Surrogate-model predictions

compound & functional & remark & work of separation [J/m²] \\
\hline
AgMg (110) bonded to YF$_{3}$ (111) & ML-estimated r2SCAN+rVV10 & this method failed a lab check: a work of adhesion's change between two substrates & 0.73 \\
film of LaMg (100) (Pm$\bar{3}$m) on ZnSiAs$_{2}$ (100) (I$\bar{4}$2d) & ML-estimated r2SCAN+rVV10 & this method failed a lab check: work of separation & 2.67 \\
film of Sr$_{3}$SiO (100) (Pnma) on Sr$_{3}$BiN (110) (Pm$\bar{3}$m) & ML-estimated r2SCAN+rVV10 & - & 1.68 \\
Fd-3m Bi2Ir2O7(110) on R-3m RbDyO2(10-14) & ML-estimated r2SCAN+rVV10 & this method failed a lab check: work of separation & 1.49 \\